Task: estimate the ML-r2SCAN meta-GGA result for tetragonal Ca2GeMo3As3Pd5W25 in P4mm, #99.
Answer: Im ε_inter at ħω = 0.75 eV 46.5

Q: What does ML-r2SCAN meta-GGA give for rhombohedral CaPdAuZn in R3m, #160?
A: The 650 nm reflectance is 72.0 %.